compound; functional; remark; result
Cu2CdGeTe4(001) [I-42m]/SiC(110) [F-43m] junction; ML-r2SCAN+rVV10 with HSE06 band edges; -; valence band step from SiC to Cu2CdGeTe4 1.42 eV
Cu2ZnSiTe4(001) [I-42m]/GaAs(111)B [F-43m] junction, fit 2; ML-r2SCAN+rVV10 with HSE06 band edges; -; valence band step from GaAs to Cu2ZnSiTe4 -0.52 eV
Pm-3m KMnF3(111) on P63mc GaN(11-20); ML-r2SCAN+rVV10 with HSE06 band edges; -; valence band step from GaN to KMnF3 -0.41 eV
KHoS2(10-14) [R-3m]/Si(111) [Fd-3m] junction, fit 3; ML-r2SCAN+rVV10 with HSE06 band edges; 4f levels left out; valence band step from Si to KHoS2 -2.05 eV
CaCd2As2(0001) [P-3m1]/Bi2O2Se(103) [I4/mmm] junction; ML-r2SCAN+rVV10 with HSE06 band edges; -; valence band step from Bi2O2Se to CaCd2As2 1.25 eV
P-4m2 Si3Ge(112) [diamond structure (110)] on Fm-3m PbS(110); ML-r2SCAN+rVV10 with HSE06 band edges; -; valence band step from PbS to Si3Ge 0.38 eV
Ge(100) [Fd-3m]/MnF2(110) [P42/mnm] junction; ML-r2SCAN+rVV10 with HSE06 band edges; -; valence band step from MnF2 to Ge 2.66 eV
I-4 BPO4(100) on Fd-3m Si(110); ML-r2SCAN+rVV10 with HSE06 band edges; -; valence band step from Si to BPO4 -6.04 eV
LiCl(100) [Fm-3m]/SiO2(001) [P41212] junction; ML-r2SCAN+rVV10 with HSE06 band edges; -; valence band step from SiO2 to LiCl 1.29 eV
NdSe2(100) [P21/c]/BaF2(111) [Fm-3m] junction; ML-r2SCAN+rVV10 with HSE06 band edges; 4f levels left out; valence band step from BaF2 to NdSe2 5.26 eV
SiSe2(110) [Ibam]/CdAs2(110) [I4122] junction; ML-r2SCAN+rVV10 with HSE06 band edges; -; valence band step from CdAs2 to SiSe2 -1.93 eV
Ba2SnO4(001) [I4/mmm]/Lu2O3(100) [Ia-3] junction; ML-r2SCAN+rVV10 with HSE06 band edges; -; valence band step from Lu2O3 to Ba2SnO4 0.34 eV
BiCuS2(001) [Pnma]/CuGaSe2(110) [I-42d] junction; ML-r2SCAN+rVV10 with HSE06 band edges; -; valence band step from CuGaSe2 to BiCuS2 -0.58 eV
BaNiF6(11-20) [R-3m]/MgTe(10-10) [P63mc] junction; ML-r2SCAN+rVV10 with HSE06 band edges; -; valence band step from MgTe to BaNiF6 -3.12 eV
NdCuS2(001) [P21/c]/ZrO2(001) [P42/nmc] junction; ML-r2SCAN+rVV10 with HSE06 band edges; 4f levels left out; valence band step from ZrO2 to NdCuS2 3.41 eV
MgO2H2(0001) [P-3m1]/SbI3(0001) [R-3] junction; ML-r2SCAN+rVV10 with HSE06 band edges; -; valence band step from SbI3 to MgO2H2 0.54 eV